Formula; Space group; Case; Theory; Remark; Result
AgIn2AsSe2; I-4m2; missing indium atom, growth conditions giving the lowest defect formation energy; ML-r2SCAN+rVV10 with HSE06 band edges; further charges may be stable; formation energy for E_F in the middle of the band gap 2.68 eV
Ag2CuPSe4; I-4; interstitial mercury; an ML model of the study of a defect (r2SCAN, against HSE06's band edges); further charges may be stable; E_form (mid-gap Fermi level, growth conditions favoring the defect) 1.97 eV
beryllium chloride; Ibam; interstitial hydrogen, growth conditions giving the lowest defect formation energy; ML-r2SCAN+rVV10 with HSE06 band edges; further charges may be stable; formation energy for E_F in the middle of the band gap 2.90 eV
AgCd2FeTe4 (silver cadmium iron telluride); I-42m; interstitial hydrogen, growth conditions giving the lowest defect formation energy; ML-r2SCAN+rVV10 with HSE06 band edges; further charges may be stable; formation energy for E_F in the middle of the band gap 1.71 eV
Cd3SeS2; Fdd2; Na on Cd's site, in the growth that favours it most; ML-r2SCAN+rVV10 with HSE06 band edges; further charges may be stable; formation energy for E_F in the middle of the band gap 0.70 eV
Mg4TeSe3; I-42m; lithium dopant on a magnesium site; an ML model of the study of a defect (r2SCAN+rVV10, against HSE06's band edges, with one trapped carrier's self-interaction removed); further charges may be stable; E_form (mid-gap Fermi level, growth conditions favoring the defect) 0.55 eV
WMoS4 (tungsten molybdenum sulfide); Cmm2; antimony dopant on a tungsten site, growth conditions giving the lowest defect formation energy; ML-r2SCAN+rVV10 with HSE06 band edges; further charges may be stable; formation energy for E_F in the middle of the band gap 2.64 eV
Cs2SmScGe2Se4S4; Cc; missing cesium atom, growth conditions giving the lowest defect formation energy; ML-r2SCAN+rVV10 with HSE06 band edges; further charges may be stable; formation energy for E_F in the middle of the band gap 0.48 eV
Th3Sc13N19 (thorium scandium nitride); Cm; interstitial hydrogen, growth conditions giving the lowest defect formation energy; ML-r2SCAN with HSE06 band edges; further charges may be stable; formation energy for E_F in the middle of the band gap -0.10 eV
cobalt(III) oxide; R-3; missing oxygen atom, growth conditions giving the lowest defect formation energy; ML-r2SCAN+rVV10 with HSE06 band edges; further charges may be stable; formation energy for E_F in the middle of the band gap 1.99 eV
MgCdSe2 (magnesium cadmium selenide); P-4m2; iodine dopant on a selenium site; an ML model of the study of a defect (r2SCAN+rVV10, against HSE06's band edges); further charges may be stable; E_form (mid-gap Fermi level, growth conditions favoring the defect) 0.17 eV
SrAg2O2; I41/amd; Ru on Sr's site, in the growth that favours it most; ML-r2SCAN with HSE06 band edges; further charges may be stable; formation energy for E_F in the middle of the band gap 3.43 eV
AgCd2InSe4 (silver cadmium indium selenide); I-42m; cadmium on the silver site, growth conditions giving the lowest defect formation energy; ML-r2SCAN+rVV10 with HSE06 band edges; further charges may be stable; formation energy for E_F in the middle of the band gap -0.17 eV
AgFeGaTe3 (silver iron gallium telluride); Cm; fluorine dopant on a tellurium site, growth conditions giving the lowest defect formation energy; ML-r2SCAN+rVV10 with HSE06 band edges; further charges may be stable; formation energy for E_F in the middle of the band gap 1.75 eV
La3Ti4BO14; C2/c; interstitial O, in the growth that favours it most; ML-r2SCAN with HSE06 band edges; further charges may be stable; formation energy for E_F in the middle of the band gap 2.09 eV
Na3B7O12; P-1; missing sodium atom, growth conditions giving the lowest defect formation energy; ML-r2SCAN with HSE06 band edges; further charges may be stable; formation energy for E_F in the middle of the band gap -0.20 eV
C; Fd-3m; Ga on C's site; an ML model of the study of a defect (r2SCAN, against HSE06's band edges); further charges may be stable; E_form (mid-gap Fermi level, growth conditions favoring the defect) 7.08 eV
ZnSnS3 (zinc tin sulfide); R3c; chlorine dopant on a sulfur site, growth conditions giving the lowest defect formation energy; ML-r2SCAN with HSE06 band edges; further charges may be stable; formation energy for E_F in the middle of the band gap -0.17 eV
Ag2CuPO4; P1; interstitial hydrogen; an ML model of the study of a defect (r2SCAN, against HSE06's band edges); further charges may be stable; E_form (mid-gap Fermi level, growth conditions favoring the defect) 1.05 eV
cobalt triarsenide; Im-3; interstitial lithium; an ML model of the study of a defect (r2SCAN, against HSE06's band edges); further charges may be stable; E_form (mid-gap Fermi level, growth conditions favoring the defect) 0.95 eV
titanium orthosilicate; Cmmm; titanium on the silicon site, growth conditions giving the lowest defect formation energy; ML-r2SCAN with HSE06 band edges; further charges may be stable; formation energy for E_F in the middle of the band gap 0.07 eV
Ca3In2Te4; P-3m1; La on Ca's site, in the growth that favours it most; ML-r2SCAN+rVV10 with HSE06 band edges; further charges may be stable; formation energy for E_F in the middle of the band gap 0.55 eV
Ca2MgCrO4 (calcium magnesium chromium oxide); P-1; calcium self-interstitial, growth conditions giving the lowest defect formation energy; ML-r2SCAN with HSE06 band edges; further charges may be stable; formation energy for E_F in the middle of the band gap 6.17 eV
Al8SbAs7; F-43m; interstitial hydrogen; an ML model of the study of a defect (r2SCAN+rVV10, against HSE06's band edges); further charges may be stable; E_form (mid-gap Fermi level, growth conditions favoring the defect) 1.80 eV
AgMg2GaTe4; P-1; Ag vacancy, in the growth that favours it most; ML-r2SCAN with HSE06 band edges; further charges may be stable; formation energy for E_F in the middle of the band gap 0.20 eV
ScBe3As3 (scandium beryllium arsenide); R-3; missing arsenic atom, growth conditions giving the lowest defect formation energy; ML-r2SCAN+rVV10 with HSE06 band edges; further charges may be stable; formation energy for E_F in the middle of the band gap 2.41 eV
dicalcium silicate; I4/mmm; interstitial gallium; an ML model of the study of a defect (r2SCAN, against HSE06's band edges); further charges may be stable; E_form (mid-gap Fermi level, growth conditions favoring the defect) 6.52 eV
Ga7AlSb8 (gallium aluminum antimonide); F-43m; silicon dopant on an antimony site, growth conditions giving the lowest defect formation energy; ML-r2SCAN+rVV10 with HSE06 band edges; further charges may be stable; formation energy for E_F in the middle of the band gap 0.18 eV
magnesium orthogermanate; P4122; interstitial copper; an ML model of the study of a defect (r2SCAN, against HSE06's band edges); further charges may be stable; E_form (mid-gap Fermi level, growth conditions favoring the defect) 2.74 eV
Cu2InAlTe4 (copper indium aluminum telluride); I-4; silicon dopant on an aluminum site; an ML model of the study of a defect (r2SCAN+rVV10, against HSE06's band edges); further charges may be stable; E_form (mid-gap Fermi level, growth conditions favoring the defect) 0.79 eV
CsTmS2; R-3m; interstitial H, in the growth that favours it most; ML-r2SCAN+rVV10 with HSE06 band edges; further charges may be stable; formation energy for E_F in the middle of the band gap 1.61 eV
gallium nitride; P63mc; silicon dopant on a gallium site, growth conditions giving the lowest defect formation energy; ML-r2SCAN with HSE06 band edges; further charges may be stable; formation energy for E_F in the middle of the band gap -0.60 eV